Estimates for ideal, clean interfaces

1. I41/amd Sn(100) on P42/mnm ZnF2(101): estimated r2SCAN+rVV10 (remark: this method failed a lab check: work of separation) work of separation (WoS) 0.48 J m⁻²
2. C2/m NbAs2(001) on P42/nmc HfO2(101): estimated r2SCAN+rVV10 (remark: this method failed a lab check: work of separation) work of separation (WoS) 1.42 J m⁻²
3. I4/mmm Ca4Sb2O(001) on P2/c MgWO4(010): estimated r2SCAN+rVV10 work of separation (WoS) 0.94 J m⁻²
4. P-6m2 molybdenum phosphide (10-10)/P42/mnm tin dioxide (110) interface: estimated r2SCAN+rVV10 (remark: this method failed a lab check: work of separation) work of separation (WoS) 1.9 J m⁻²
5. P63/mmc carbon (0001)/Pm-3m thorium monotelluride (111) interface: estimated r2SCAN+rVV10 work of separation (WoS) 1.2 J m⁻²
6. Fd-3m YIr2 (100)/Pm-3m TiIr3 (110) interface: estimated r2SCAN+rVV10 work of separation (WoS) 4.42 J m⁻²
7. Im-3m tantalum (110)/R-3m KTbS2 (0001) interface: estimated r2SCAN+rVV10 (remark: this method failed a lab check: work of separation) work of separation (WoS) 0.33 J m⁻²
8. lanthanum (001) on top of scandium diboride (10−11): estimated r2SCAN+rVV10 (remark: this method has passed no lab check, and failed one on pairs that react) interfacial cleavage energy 2.18 J m⁻²